Surrogate-model predictions

At the estimated r2SCAN+rVV10 level, Co(10-11) (P63/mmc)/YSi2(10-11) (P6/mmm) shows a work of interfacial separation of 3.3 J m⁻².
At the estimated r2SCAN+rVV10 level, NiAl(110) (Pm-3m)/Si2CN4(100) (Aea2) (remark: this method failed a lab check: work of separation) shows a work of interfacial separation of 1.3 J m⁻².
According to estimated r2SCAN+rVV10, Pm-3m LiTl(100) on P63/m Ti3Se4(10-10) has a work of interfacial separation of 1.3 J m⁻².
According to estimated r2SCAN+rVV10, RuB2(001) (Pmmn)/BeF2(10-11) (P3121) (remark: this method failed a lab check: work of separation) has a work of interfacial separation of 0.9 J m⁻².
According to estimated r2SCAN+rVV10, Pm-3m NbO(110) on I41/amd Sn(100) has a work of interfacial separation of 1.4 J m⁻².
According to estimated r2SCAN+rVV10, W(110) in contact with RuO2(110) (remark: this method has passed no lab check, and failed one on pairs that react) has a work of separation (WoS) of 4.1 J m⁻².
According to estimated r2SCAN+rVV10, TiAl3(112) (I4/mmm)/K3OI(110) (Pm-3m) (remark: this method failed a lab check: work of separation) has a work of interfacial separation of 0.3 J m⁻².
According to estimated r2SCAN+rVV10, Pb(100) (Fm-3m)/Nb5N6(10-12) (P63/mcm) has a work of interfacial separation of 1.1 J m⁻².
According to estimated r2SCAN+rVV10, Im-3m Fe(110) on P4/mmm MnPt(001) has a work of interfacial separation of 4.4 J m⁻².
At the estimated r2SCAN+rVV10 level, MoB2(10-11) (R-3m)/CaBr2(100) (Pnnm) (remark: this method failed a lab check: work of separation) shows a work of interfacial separation of 1.1 J m⁻².
At the estimated r2SCAN+rVV10 level, Pd3S(110) (Cmcm)/W2C(101) (Pbcn) shows a work of interfacial separation of 4 J m⁻².
At the estimated r2SCAN+rVV10 level, Cr3C2(100) (Pnma)/Zr3Te(100) (I-4) shows a work of interfacial separation of 4.1 J m⁻².
According to estimated r2SCAN+rVV10, Ti2Se(010) (Pnnm)/CrGeTe3(0001) (R-3) (remark: this method failed a lab check: work of separation) has a work of interfacial separation of 1.4 J m⁻².
According to estimated r2SCAN+rVV10, TiO2(110) (P42/mnm)/BP(110) (F-43m) has a work of interfacial separation of 0.9 J m⁻².
At the estimated r2SCAN+rVV10 level, LaPd3(111) (Pm-3m)/Zr3O(0001) (R-3c) shows a work of interfacial separation of 3.3 J m⁻².
According to estimated r2SCAN+rVV10, Ag(110) (Fm-3m)/WTe2(001) (Pmn21) has a work of interfacial separation of 0.9 J m⁻².
According to estimated r2SCAN+rVV10, PdTe(0001) (P63/mmc)/YH2(110) (Fm-3m) has a work of interfacial separation of 2.4 J m⁻².
According to estimated r2SCAN+rVV10, TiSi(210) (Pnma)/HfO2(001) (P42/nmc) (remark: this method failed a lab check: work of separation) has a work of interfacial separation of 1.8 J m⁻².
At the estimated r2SCAN+rVV10 level, NiAl(110) in contact with Y2SiO5(001) (remark: this method failed a lab check: a work of adhesion's change between two substrates) shows a work of separation (WoS) of 1.1 J m⁻².
According to estimated r2SCAN+rVV10, YH2(111) (Fm-3m)/Cu3Sn(100) (Pmmn) has a work of interfacial separation of 1.6 J m⁻².
According to estimated r2SCAN+rVV10, Au(100) (Fm-3m)/Co2FeSi(111) (Fm-3m) has a work of interfacial separation of 3.4 J m⁻².
According to estimated r2SCAN+rVV10, NbTe2(10-1) (C2/m)/Ta(100) (Im-3m) has a work of interfacial separation of 2.1 J m⁻².
According to estimated r2SCAN+rVV10, I4/mmm TiAl3(101) on Fm-3m InTe(110) has a work of interfacial separation of 1.8 J m⁻².
According to estimated r2SCAN+rVV10, V3B4(001) (Immm)/AgAlTe2(110) (I-42d) (remark: this method failed a lab check: work of separation) has a work of interfacial separation of 2.3 J m⁻².